All values below are estimates from a machine-learned model of what the named method would give, not calculations or measurements. Some random noise has been added.

The surrogate r2SCAN number for the minimum segregation energy (interface minus semiconductor interior, at the most favourable site) of one Te atom in place of a host Ge atom at the Ge(111) face beneath a layer of Na (remark: an idealized interface) is -3.6 eV.
Surrogate HSE06 puts the pair stabilization energy (energy saved by combining two neutral defects into a neutral complex) for a vacant lattice site directly beside a single Cu interstitial in silicon at 3.5 eV.
We report the surrogate HSE06 neutral binding energy (referenced to the two isolated neutral defects, positive if pairing is favoured) for Si substituting for O directly beside an extra Ag atom between lattice sites in hexagonal La2O3 as 2.5 eV.
At the surrogate HSE06 level, the neutral complex binding energy for one Cu atom in place of a host Ge atom and Ca on a host lattice site on neighbouring sites in Ge (Fd-3m) is 2.1 eV.
Within the surrogate HSE06 approximation, the pair stabilization energy (energy saved by combining two neutral defects into a neutral complex) for vanadium on a host lattice site next to Na occupying one Si site in silicon takes the value 2.9 eV.
Surrogate HSE06 puts the binding energy (drop in energy from two distant neutral defects to one neutral pair) for substitutional In in the first coordination shell of Cl occupying one Si site in silicon at 2.2 eV.
The surrogate HSE06 number for the interstitial binding energy (relative to the existing neutral cluster and a distant neutral interstitial, positive if bound) of a vacant site bordered by one Zn in substitutional positions in germanium after capturing one Zr atom in an interstitial position is about 3.2 eV.
Property: relaxed work of separation; system: the Ta(110)/scheelite-type LiYF4(101) stack with S at 4.4 atoms per nm² between the layers (remark: this method failed a lab check: a work of adhesion's change between two substrates); surrogate r2SCAN+rVV10 value: 0.5 J/m2.
This section concerns zinc-blende InP with N on the P sublattice sitting right next to one Na atom in an interstitial position, whose pair binding strength (energy by which the neutral pair lies below its separate neutral constituents) in surrogate HSE06 is 0.0 eV.
Our surrogate HSE06 estimate of the pair dissociation energy (energy needed to split the neutral pair into isolated neutral defects) for a complex of a single Sr atom replacing Al and one C atom in an interstitial position at nearest-neighbour separation in θ-Al2O3 is 3.0 eV.
Using surrogate HSE06, we find that the defect binding energy (pair and separate parts all uncharged, positive means bound) for an extra W atom between lattice sites adjacent to Cl on the O sublattice in Sc2O3 is about -1.09 eV.
Surrogate HSE06 | zinc-blende BAs with an interstitial Al atom sitting right next to W substituting for B | binding energy (neutral pair relative to its separate neutral parts, positive if bound) | 0.0 eV
